| formula | space group | system | method | remark | result |
|---|---|---|---|---|---|
| Mo7Pt16SO56 | Pmmn, #59 | - | ML-r²SCAN+rVV10 | - | E_form -1.15 eV/atom |
| Li4Ca2TiP4 | Cc, #9 | - | ML-r²SCAN | - | electron effective mass 1.42 m_e |
| ZrIn3CuSi2Te2S7 | Cmcm, #63 | bromine incorporated on the sulfur sublattice (Br_S) | ML-r²SCAN with HSE06 band edges | further charges may be stable | (+1/0) CTL above the VBM 1.18 eV |
| HfH2Se | I-43m, #217 | - | ML-r²SCAN+rVV10 | - | Tr(κ_L)/3 of the isotopically pure material at 300 K (BTE, r2SCAN functional) 16.5 W m⁻¹ K⁻¹ |
| amorphous strontium tantalum silicon oxynitride (Sr0.51Ta0.26Si0.23O1.178N0.295) | - | - | ML-HSE | a learned potential made the glass | predicted electronic band gap taking tail states into account 4.04 eV |
| Li2Zr3N4 | Immm | (011) surface | ML-r²SCAN | - | E_surf 1.28 J/m^2 |
| Cs2CeF8 | I4/mmm, #139 | - | ML-r²SCAN+U | - | predicted electronic band gap 1.84 eV |
| Ca2ThSi8O20 | I422 | Li on Ca's site | ML-HSE | further charges may be stable | (0/-1) CTL above the VBM 1.16 eV |
| a-TeZrTiOx (Te:Zr:Ti = 51:40:9) | - | - | ML-r²SCAN with HSE06's shift | a learned potential made the glass; this method failed a lab check | predicted Tauc gap 3.80 eV |
| In0.0625Al0.9375P/Zn0.0625Mg0.9375S on GaP(001) | - | - | ML-HSE06 + spin-orbit coupling | this method failed a lab check | valence band offset ΔE_v (positive if lower in Zn0.0625Mg0.9375S) 1.58 eV |
| TiSi4HgSb2Mo3 | Pm, #6 | - | ML-r²SCAN | - | bulk modulus 124 GPa |
| Ni5B3 | C2, #5 | (010) facet | ML-GGA-PBEsol | - | vacuum work function 5.05 eV |
| a-As–Sb–Te–S (3 at.% As, 7 at.% Sb, 69 at.% Te and 21 at.% S) | - | - | ML-r²SCAN+D3 | a learned potential made the glass | predicted energy gap excluding band tails 0.94 eV |
| CeGd3O6 | Ia-3 | - | ML-r²SCAN | - | modulus of rigidity (G) 53 GPa |
| amorphous zirconium aluminum oxynitride (Zr0.63Al0.37O1.004N0.541) | - | - | ML-r²SCAN+rVV10 | a learned potential made the glass | volumetric mass density 4.83 g/cm3 |
| titanium dioxide | Fd-3m, #227 | (111) facet | ML-r²SCAN | - | ionization potential (IP) 7.87 eV |